Properties predicted by machine learning for materials that may not exist (not simulated directly).

We ran ML-r2SCAN on Zn2Pd4ZrSc (P4/mmm) and found that its estimated VBM–CBM gap is 0.0 eV.

When a nitrogen-on-aluminum antisite (NAl) in Al3InN4 (Pmn21) is calculated with ML-HSE06 (remark: further charges may be stable), the transition level ε(0/−1) measured from the VBM is 2.5 eV.

We ran ML-r2SCAN on SnBe3Li4P4 (P212121) (remark: without LO-TO splitting) and found that its highest Γ-point phonon frequency is 568 cm⁻¹.

When glassy Hf0.57Si0.43O0.979N0.68 is calculated with ML-r²SCAN+rVV10 (remark: a learned potential made the glass), the material density is 7.0 g/cc.

When RhCrTa6 (I4/mmm) is calculated with ML-r2SCAN, the free-carrier plasma frequency is 4.9 eV.

We ran ML-r2SCAN on InNb3Ge2TeO15 (P-1) and found that its ion-clamped dielectric constant (r²SCAN) is 5.0.

We ran ML-r²SCAN with HSE06 band edges on a RhSn2/Ga2AsSb (001) Schottky junction (remark: this method failed a lab check) and found that its n-SBH is 0.2 eV.

We ran ML-r2SCAN on amorphous Si56C35N9 at 2.439 g/cm³ (remark: a learned potential made the glass) and found that its static dielectric constant is 13.

When interstitial lanthanum (La_i) in ScLaTe3 (Cmcm) is calculated with ML-DD-RSH-CAM (remark: further charges may be stable), the transition level ε(+1/0) measured from the VBM is 0.4 eV.

When a dilute Bi solute in elemental tin (I41/amd) is calculated with ML-r2SCAN, the enthalpy of dissolution of the solute from its elemental form is 0.2 eV.

We ran ML-r²SCAN+U on Bi2Fe2O5 (Pnma) (at 300 K) and found that its κL (isotopically pure) is 1.9 W/(m K).

We ran an ML model of the study of adsorption in HSE06+D4 (starting from r²SCAN's structures) on the (100) face of OsFeO4 (Pnc2) and found that its OH adsorption energy (HSE06+D4) is 0.4 eV.